# ML estimates

With ML-r2SCAN+U+rVV10, we obtain for WOF3 (Cm) a C11 of 130 GPa.
Calculations on a Dy dopant on a Sr site in SrGa2Ge2O8 (P21/c) (in the growth that favours it most) with ML-r2SCAN with HSE06 band edges (remark: further charges may be stable) yield a formation energy at the VBM for charge state 0 of 2.62 eV.
Calculations on BaMg2Ga2Sb4 (Cm) with ML-DFT-r2SCAN yield a Fröhlich electron-phonon coupling parameter for holes of 0.42.
Calculations on Co2AlGe3 (Pmm2) with ML-DFT-r2SCAN yield a theoretical density of 6.81 g/cm³.
Calculations on Ba2CuO2(CO3) (P1) with ML-DFT-r2SCAN yield a C66 of 35.7 GPa.
With ML-r2SCAN+rVV10, we obtain for the TiAl(101)–WC-terminated ζ-Fe2N-type W2C(110) interface an interface distance d_int of 1.46 angstrom.
Calculations on HfSnS3 (P21/m) with ML-r2SCAN+rVV10 yield a cohesive energy (E_coh) of 5.11 eV per atom.
Calculations on Cu2Ni3Se8 (C2/m) with ML-r2SCAN+rVV10 yield a Young's modulus of 75 GPa.